Surrogate-model predictions

Crystal  Method  Remark  Work of separation [J/m²]
CdCN$_2$(01$\bar{1}$2) [R$\bar{3}$m] on a NaBr(110) [Fm$\bar{3}$m] substrate  ML-r2SCAN+rVV10  -  0.4
Fd-3m LaRu2(110) on I4/mmm NbGa3(001)  ML-r2SCAN+rVV10  -  3.39
Y$_3$Ge$_5$(010) [Fdd2] on a K$_2$PdCl$_6$(111) [Fm$\bar{3}$m] substrate  ML-r2SCAN+rVV10  this method failed a lab check: work of separation  1.62
Cu$_2$CdSnTe$_4$(101) [I$\bar{4}$2m] on a PdS(100) [P4$_2$/m] substrate  ML-r2SCAN+rVV10  -  1.09
TiPtGe(110) [F$\bar{4}$3m] on a CuInSe$_2$(110) [I$\bar{4}$2d] substrate  ML-r2SCAN+rVV10  -  2.04
I4/mmm Ba2ZrO4(001) on Pm-3m Ca3PN(100)  ML-r2SCAN+rVV10  -  0.91
Ti$_3$AlC(100) [Pm$\bar{3}$m] on an In(110) [I4/mmm] substrate  ML-r2SCAN+rVV10  -  2.09
R-3 CrGeTe3(0001) on Fm-3m CeO2(111)  ML-r2SCAN+rVV10  -  0.4
film of CuPd(110) on rock salt-structured HfC(110)  ML-r2SCAN+rVV10  this method has passed no lab check, and failed one on pairs that react  4.24
ZrGe(110) [Pnma] on a Mo$_2$B(001) [I4/mcm] substrate  ML-r2SCAN+rVV10  -  3.65
TaC(100) [Fm$\bar{3}$m] on a ZnSnSb$_2$(100) [I$\bar{4}$2d] substrate  ML-r2SCAN+rVV10  this method failed a lab check: work of separation  0.67
Mo$_3$Si(111) [Pm$\bar{3}$n] on a NaYS$_2$(0001) [R$\bar{3}$m] substrate  ML-r2SCAN+rVV10  this method failed a lab check: work of separation  1.16